Machine-learning estimates, not calculations

Formula; Symmetry; Case; Theory; Remark; Result
monoclinic HfO2; -; Y_Hf-V_Hf pair; estimated HSE06; -; energy gain upon Y_Hf(-1) + v_Hf(0) → Y_Hf–v_Hf(-1) 0.32 eV
zinc-blende BN; -; Si on the B sublattice paired with a single Nb atom replacing B at nearest-neighbour distance; ML-estimated HSE06; shallow levels aren't counted; position of the +3/+2 level above the VBM 1.94 eV
crystalline InGaZnO4, with Ga and Zn ordered in rows; -; complex of the W_In substitutional defect and substitutional As on the O site at nearest-neighbour separation; surrogate HSE06; -; neutral complex dissociation energy 1.78 eV
diamond; -; titanium substituting for carbon beside a sulfur atom occupying a carbon site; ML-estimated HSE06; shallow levels aren't counted; distance of the -1/-2 level below the conduction band 0.24 eV
zinc-blende ZnS; -; Ge_int carrying total charge -2; surrogate HSE06; -; migration enthalpy 1.09 eV
zinc-blende InP; -; nearest-neighbor pair of a Mg_In substitution and a K_In substitution; surrogate HSE06; shallow levels aren't counted; transition level above valence band (+1/-1) 0.22 eV
zinc-blende GaSb; -; Mo_Ga + V_Ga complex with charge +1; surrogate r2SCAN; -; migration enthalpy 1.67 eV
2H-WSe2; P63/mmc; nearest-neighbour pair of substitutional S on the Se site and As at a site normally held by W; ML-estimated HSE06; shallow levels aren't counted; charge transition level (0/-1) below the conduction band minimum 1.19 eV